Within ML-r2SCAN+rVV10, ordered Cs₀.₂₅Na₀.₅Li₀.₂₅Cl (Cmcm) is found to have an effective mass of electrons of 0.44 m0.

the In₀.₀₆₂₅Al₀.₆₈₇₅Ga₀.₂₅As₀.₇₅Sb₀.₂₅/AlAs₁₋ₓSbₓ (x = 0.6875) interface, (001) orientation, at the in-plane lattice constant of InP was studied in ML-HSE06 with spin–orbit coupling (remark: this method failed a lab check), where its conduction band offset ΔE_c (positive if lower in the first layer) equals 0.02 eV.

a (110)-oriented MgSrSi₂O₆ surface (C2/c) was studied in ML-DFT (r2SCAN), where its ΔE_O* (r2SCAN) equals 2.74 eV.

Ama2 Sr2GeSe4(100) on P21/m TiS3(10-1) was studied in ML-r2SCAN+rVV10 with HSE06 band edges, where its valence band offset ΔE_v (positive if lower in the substrate) equals -0.18 eV.

Within ML-r2SCAN+rVV10, the cubic Ti₃AlC(100)/cubic KI(100) interface (remark: this method failed a lab check) is found to have a work of separation of 0.50 J m-2.

glassy SiAsSbTeSe (atomic ratio Si:As:Sb:Te:Se = 27:9:5:23:36) was studied in ML-r2SCAN+D3 (remark: a learned potential made the glass), where its estimated band gap excluding tail states equals 1.70 eV.

Within ML-hybrid DFT (HSE06), Ca₂NaBr₅ (Cmcm) is found to have an estimated band-gap energy of 5.69 eV.

In₂SrSe₄ (Cccm) was studied in ML-r2SCAN and r2SCAN+rVV10, where its ε(0) equals 10.8.

the Zr₅Ge₃/InAs(110) interface was studied in ML-DFT (r2SCAN), where its γ_int equals 0.10 J m-2.

Within ML-r2SCAN+rVV10, glassy Si–Ti–O (28.3 at.% Si, 5 at.% Ti and 66.7 at.% O) (remark: a learned potential made the glass) is found to have a mass per unit volume of 2.34 g/cc.

Within ML-hybrid DFT (HSE06), YSb₇P₈O₃₂ (Cm) is found to have an ε_∞ of 3.25.

Within ML-r2SCAN with HSE06's shift, glassy La–Hf–Pb–Al–O (15.7 at.% La, 14.6 at.% Hf, 6.1 at.% Pb, 1.9 at.% Al and 61.7 at.% O) (remark: a learned potential made the glass; this method failed a lab check) is found to have an estimated E_g (Tauc) of 3.81 eV.

Within ML-DFT (r2SCAN), RhHfGe₂ (R3̄m) is found to have a heat of formation of -0.54 eV/atom.

Pt₈Sc₂B (Amm2) was studied in ML-DFT (r2SCAN), where its shear modulus equals 64 GPa.

Within ML-hybrid DFT (HSE06), amorphous Al62La24Sb14 oxide (remark: a learned potential made the glass) is found to have an estimated E_g (with band tails) of 4.87 eV.

Within ML-r2SCAN+rVV10, a (211)-oriented H₂VGe surface (Fm3̄m) is found to have a work function Φ of 4.34 eV.

Within ML-DFT (r2SCAN), ordered Rb₀.₂₅Li₀.₇₅NH₂ (I4̄) (remark: without LO-TO splitting) is found to have a top zone-centre optical mode of 3573 cm-1.

Within ML-hybrid DFT (HSE06), a (001)-oriented C₈H₈CoBr₄O₂S₂ surface (P2₁/c) (from the bulk band edges) is found to have a valence band maximum below the vacuum level of 6.38 eV.

AlZn₂Ag₉ (P4/mmm) was studied in ML-DFT (r2SCAN), where its heat of formation equals -0.01 eV/atom.

Agᵢ diffusion in Ag₂Ca₂SrCs₄O₆ (Cmc2₁) (ion charge: 1, path: the easiest) was studied in ML-HSE06 on a learned potential's paths, where its diffusion barrier equals 0.36 eV.

The (221) surface of TiVZn2 (Cmcm) was studied in ML-DFT (r2SCAN), where its adsorption energy of OH calculated with the r²SCAN functional equals -2.18 eV.

Within ML-r2SCAN+U+rVV10, HfMgCl₆ (P3̄1c) is found to have a K_0 of 16.6 GPa.

The (131) surface of CaAgAsO4 (Cmcm) (from the bulk band edges) was studied in ML-DFT (r2SCAN), where its valence band maximum below the vacuum level equals 6.00 eV.

Within ML-r2SCAN with HSE06 band edges, Cd on the Ag site in Ti₂CdAg₄S₇ (Cc) (defect formation energy minimized over growth conditions) (remark: further charges may be stable) is found to have an E_form (E_F at midgap) of 0.34 eV.